Predictions of a model fitted to DFT (not calculations).

non-crystalline Hf0.39Al0.4Y0.21OxNy (N/(N+O) = 0.17) by ML-r2SCAN+rVV10 (remark: a learned potential made the glass) → ΔEf -3.20 eV per atom
non-crystalline Si0.55Zr0.26Mg0.19OxNy (N/(N+O) = 0.69) by ML-r2SCAN+rVV10 (remark: a learned potential made the glass) → ΔEf -1.82 eV per atom
non-crystalline Si0.75Y0.15Zr0.1OxNy (N/(N+O) = 0.15) by ML-r2SCAN+rVV10 (remark: a learned potential made the glass) → ΔEf -2.84 eV per atom
non-crystalline C–H (78 at.% C and 22 at.% H, ρ = 2.084 g/cm³) by ML-r2SCAN+rVV10 (remark: a learned potential made the glass) → ΔEf 0.36 eV per atom